Surrogate-model predictions

A single Si atom replacing N immediately neighbouring a vacancy on the Ga sublattice in hexagonal GaN was studied in ML-HSE06 (remark: shallow levels aren't counted), where its +3/+2 thermodynamic level (from VBM) equals 1.1 eV.

Within ML-HSE06, Cl on the O sublattice and the Sn-on-Zr substitution on neighbouring sites in monoclinic ZrO2 is found to have a pair binding energy at total charge -1 of 0.87 eV.

An interstitial vanadium atom paired with an interstitial K atom in quartz (SiO2) (space group P3221, #154) was studied in ML-predicted hybrid DFT (HSE06), where its E_b (positive if bound) for (K(i)–vanadium(i))^{0} from K(i)^{+1} + vanadium(i)^{-1} equals 2.12 eV.

Within ML-HSE06, C on Ca's site next to Ge on Ca's site in CaF2 (space group Fm-3m) (remark: shallow levels aren't counted) is found to have a +4/+2 level, VBM-referenced of 3.78 eV.

Within ML-HSE06, the Nb_Hf-Ti_Hf complex in monoclinic HfO2 is found to have a E_B (neutral) of 0.35 eV.

Within estimated HSE06, the nearest-neighbour pair of an empty Si lattice site and Fe occupying one Si site in sinoite (Si2N2O) is found to have a complex binding energy for total charge -4 of -0.91 eV.

An extra C atom between lattice sites directly beside one Si atom in place of a host C atom in C (space group Fd-3m) was studied in surrogate HSE06, where its fixed-charge binding energy for Si_C(0) + C_i(-1) → Si_C–C_i(-1) equals 2.11 eV.

Within ML-estimated HSE06, the nearest-neighbour configuration of one Sr atom in place of a host In atom and Ca substituting for Ga in InGaZnO4 (space group P2/m) (an ordered alloy) is found to have a Fermi-level-dependent binding energy at mid-gap of -0.42 eV.

The Cl_O-Cu_i complex in sapphire (Al2O3) was studied in surrogate HSE06 (remark: shallow levels aren't counted), where its ε(0/-2) referenced to the valence band edge equals 8 eV.

Within ML-estimated r2SCAN, Pd on interstitial sites in the +1 charge state in SnO2 (space group P42/mnm) (rutile) is found to have a diffusion barrier of 0.34 eV.

Zn occupying one Ge site adjacent to substitutional Ti on the Ge site in rutile GeO2 was studied in estimated HSE06, where its binding energy of the 0 complex equals 0.26 eV.

The Hf_Mo-O_S complex in bulk 2H-MoS2 was studied in estimated HSE06, where its binding energy (attraction positive) for Hf_Mo(-1) + O_S(0) → Hf_Mo–O_S(-1) equals 0.51 eV.

Fe on Si's site next to a vacancy of O in zircon, ZrSiO4 was studied in ML-HSE06, where its reaction energy gain for Fe_Si(-2) + v_O(0) → Fe_Si–v_O(-2) equals 1.21 eV.

Within ML-estimated HSE06, the O_C-Re_C pair in 4H-SiC (space group P63mc) (remark: shallow levels aren't counted) is found to have a transition level below conduction band (+3/+2) of 1.95 eV.

Te on the O sublattice with a single N atom replacing O as its nearest neighbour in rock-salt MgO was studied in ML-HSE06 (remark: shallow levels aren't counted), where its ε(+4/+3) referenced to the valence band edge equals 0.18 eV.

A complex of boron on the indium site and a carbon atom occupying an oxygen site in bixbyite In2O3 was studied in surrogate HSE06 (remark: shallow levels aren't counted), where its +4/+2 ionization level above the VBM equals 2.35 eV.

Within ML-estimated HSE06, a Ni_i interstitial beside platinum replacing a germanium atom in zinc-blende SiGe (an ordered alloy) is found to have a binding energy of the neutral pair of 0.56 eV.

Substitutional Ga on the N site as a nearest neighbour of a vacancy left by a missing Al atom in 2H-AlN was studied in surrogate HSE06, where its pair binding energy at total charge 0 equals 6.09 eV.

Within surrogate HSE06, Cu at a site normally held by Be and the N_O substitutional defect side by side in wurtzite BeO is found to have a complex binding energy for total charge +1 of 1.18 eV.

Within ML-estimated HSE06, manganese substituting for aluminum paired with a H_i interstitial in zinc-blende AlAs (space group F-43m) is found to have a Fermi-level-dependent binding energy at the valence band's top of 0.18 eV.

O on Se's site next to Si on Zn's site in zinc-blende ZnSe was studied in ML-predicted HSE06, where its binding energy (positive if they attract) (O_Se(0) + Si_Zn(0) → O_Se–Si_Zn(0)) equals 0.71 eV.

Within ML-r2SCAN, Ga_C + V_C complex in TaC (space group Fm-3m) (rock-salt) is found to have a migration barrier of 4.47 eV.

The B_Hf-Sc_Hf pair in HfZrO4 (space group Pc) (an ordered alloy) was studied in ML-predicted HSE06 (remark: shallow levels aren't counted), where its (-3/-4) level measured from the valence band maximum equals 5.37 eV.

The interstitial Co atom [+2] in GaP (space group F-43m) (zinc-blende) was studied in ML-predicted r2SCAN, where its kinetic barrier to long-range diffusion equals 0.72 eV.